Estimates, from a fitted model

In contrast, In₄Tl₃B₃S₁₂ has an ML-estimated C33 of 62 gigapascals. In contrast, Yb₀.₂Bi₀.₈RhO₃ has an ML-estimated band gap of 1.27 eV. In contrast, AgPS2 has an ML-estimated thermal conductivity of 0.85 W/(m K). In contrast, AgGd(PSe₃)₂ has an ML-estimated highest phonon frequency of 567 cm⁻¹. In contrast, Ag₂TlYb [Fm3̄m, cubic] has an ML-estimated lattice constant a of 6.97 Å. In contrast, FeGa₂ has an ML-estimated Youngs modulus of 165 GPa. In contrast, FeAl₂Se₂S₂ has an ML-estimated linear thermal expansion coefficient of 11.0 10⁻⁶ K⁻¹. In contrast, AlCoGe has an ML-estimated lattice thermal conductivity of 3.58 W/(m K). In contrast, Ga₄In₆O₁₅ has an ML-estimated band gap of 3.38 eV. In contrast, Sr₁.₈₅Ba₀.₁₅VO₄ has an ML-estimated thermal conductivity of 5.8 W/(m K). In contrast, Cu₀.₀₃Ca₂.₉₇Al₂Si₃O₁₂ has an ML-estimated bulk modulus B of 165 GPa. In contrast, K6ZnTe4 has an ML-estimated band gap of 2.80 eV. In contrast, CsF₁₅Hf₃Mg has an ML-estimated thermal conductivity of 2.24 W/(m K). In contrast, Fe₄S has an ML-estimated enthalpy of formation ΔH_f of -0.10 eV/atom. In contrast, SrTi₃O₆ (Cmmm, orthorhombic) has an ML-estimated Debye temperature of 510 K. In contrast, Sm₂YbBeO₅ has an ML-estimated band gap of 3.86 eV.